Learned estimates of DFT results for real and hypothetical materials (not calculations):

ML-r²SCAN gives La$_2$Co$_3$CuP$_4$ (P$\bar{4}$m2, No. 115) a plasma frequency of 3.34 eV.